Surrogate-model predictions

{"formula": "monoclinic HfO2", "sg": "P21/c", "case": "nearest-neighbour pair of Si on the O sublattice and a single Mg atom replacing Hf", "xc": "ML-HSE06", "remark": "shallow levels aren't counted", "transition level above valence band (0/-2) [eV]": 3.69}
{"formula": "monoclinic ZrO2", "case": "nearest-neighbor pair of Sn in place of one Zr atom and a Na_Zr substitution", "xc": "surrogate HSE06", "remark": "shallow levels aren't counted", "ε(-1/-3) − E_V [eV]": 1.74}
{"formula": "alpha-quartz SiO2", "sg": "P3221", "case": "complex of oxygen substituting for silicon and a missing silicon atom", "xc": "ML-predicted HSE06", "remark": "shallow levels aren't counted", "E(-1/-2) − E_VBM [eV]": 4.16}
{"formula": "4H-SiC", "sg": "P63mc", "case": "Y_Si-V_C pair", "xc": "ML-HSE06", "remark": "shallow levels aren't counted", "transition level for -1/-2 relative to the VBM [eV]": 2.86}